Approximate values from a learned model for known or invented materials (not simulated directly)

formula	symmetry	case	functional	remark	transition level above valence band (+1/0) [eV]
rhombohedral calcium tungsten oxide (Ca3WO6)	R-3	vanadium on the tungsten site	ML-DD-RSH-CAM	further charges may be stable	2.41
trigonal ordered Mg0.125Zn0.875O	P3m1	lithium interstitial	ML-r2SCAN with HSE06 band edges	further charges may be stable	2.77